formula	space group	method	conduction-band effective mass [m₀]
BaSi₂B₂TeO₁₀	P1	ML-r2SCAN	4.2
CsRbAuSb	R-3m	ML-r²SCAN+rVV10	0.33
Na₂Li₄Pt₃F₁₈	P321	ML-r2SCAN	12.4
CsGdMnO3	Cmcm	ML-r²SCAN+U	0.56